# ML estimates for real and hypothetical materials

[ML-DFT (r2SCAN)] Ru2 Sn2 Zn1 in Cmmm: interband ε2 at 1.25 eV = 18
[ML-hybrid DFT (HSE06)] Bi1 Li4 O12 Sb1 Ta2 in Pc, (11-1)-oriented surface, from the bulk band edges: CBM depth below vacuum = 5.4 eV
[ML-DFT (r2SCAN)] Cs1 Eu3 F10 in Fm-3m: specific heat at constant volume at 298 K = 0.40 J/(g K)
[ML-DFT (r2SCAN)] Ga1 Ni1 Se2 in I212121, T = 300 K: heat-carrier mean free path (median) = 32 nm
[ML-DFT (r2SCAN)] Sr3La in Im-3m, (110) surface: tensile surface stress τ averaged over in-plane directions = 0.2 N/m
[ML-r2SCAN shifted to the HSE06 gap] As1 Ca1 Eu1 F1 in P4/nmm: long-wavelength Δn = 0.23
[ML-r2SCAN with HSE06 band edges] kotoite (trimagnesium diborate), Be dopant on a B site, under the most favorable growth conditions for the defect (remark: further charges may be stable): formation energy (charge +1, Fermi level at VBM) = 1.7 eV
[ML-r2SCAN shifted to the HSE06 gap] Fr2NpF6 in P-31m: birefringence value (Δn) at λ = 589 nm = 0.020
[ML-r2SCAN shifted to the HSE06 gap] Ba1 Li1 S3 Y1 in Cmcm: long-wavelength refractive index = 2.2
[ML-DFT (r2SCAN)] Pt2Zn3Sn5 in C2/c: E_coh = 3.4 eV/atom
[ML-DFT (r2SCAN)] Ir3 Mn2 Si1 in Cmmm: electronic DOS g(EF) = 0.28 per eV per atom
[ML-DFT (r2SCAN)] Bi3 Lu1 O6 in R-3: transverse speed of sound = 1.9 km/s
[ML-r2SCAN with HSE06 band edges] CaAl2O4 in P21/c, Si on Al's site (remark: further charges may be stable): (0/+1) level's depth below the conduction band minimum = 0.3 eV
[ML-r2SCAN+rVV10 shifted to the HSE06 gap] Ge18 H14 O1 S2 in P-1: Abbe number = 7
[ML-DFT (r2SCAN)] Sr2Mg6Zr4AlSi3 in P-6m2: ρλ along the worst axis = 88 ×10⁻¹⁶ Ω m²
[ML-r2SCAN+rVV10 with HSE06 band edges] B1 In1 S3 in Cmc21, S-on-In antisite, under the most favorable growth conditions for the defect (remark: further charges may be stable): formation energy (charge +1, Fermi level at VBM) = 0.9 eV
[ML-r2SCAN+U shifted to the HSE06 gap] Co1 F6 Na1 Rh1 in P312: refractive index for 589 nm light polarised normal to the c axis = 1.6
[ML-DFT (r2SCAN)] Ca1 Sc3 Zn1 in P21/m: avg. Im ε_inter for λ from 800 to 2500 nm = 36
[ML-DFT (r2SCAN)] Ag1 In1 Ti3 in Pm-3m: T_Debye = 353 K
[ML-r2SCAN+rVV10 and r2SCAN] Mg3 Sn1 Te4 in P-43m: largest thickness-shear coupling k² = 3 %
[ML-r2SCAN+rVV10 shifted to the HSE06 gap] Fr2 I5 Tl1 in I4mm: refractive index for 589 nm light polarised normal to the c axis = 2.1
[ML-DFT (r2SCAN)] Rh9 Si5 Y4 in R-3m: interband ε2 at 3 eV = 11
[ML-DFT (r2SCAN)] Ca2Er5ZnMo3O18 in P4/mmm: Eb (hole polaron) = 245 meV
[ML-r2SCAN + SOC] Ag2 O2 Sr1 in I4/mmm: conduction-band spin splitting Δc = 0 meV
[ML-r2SCAN+U] Ga2Mn2NiO8 in C2/m, (31-1) surface, from the bulk band edges: CBM depth below vacuum = 5.3 eV
[ML-r2SCAN + SOC] BiZnS2F in P4mm: r2SCAN gap with SOC = 1.0 eV
[ML-r2SCAN+rVV10] cubic Nb3Pt (111) on hexagonal Ta2GaC (0001): junction contact potential = -0.9 eV
[ML-DFT (r2SCAN)] Mg2Rh5PtGe2 in P4/mbm: αs (opaque sample) = 40 %
[ML-DFT (r2SCAN)] La3 P2 Pd6 Sn4 in Immm: ε′(633 nm) = 1
[ML-DFT (r2SCAN)] Cd3 Ni20 Sb6 in Fm-3m: mean vibrational frequency = 158 1/cm
[ML-DFT (r2SCAN)] Mn1 Pt2 Ta1 in P4/mmm: VLT (10 nm film) = 13 %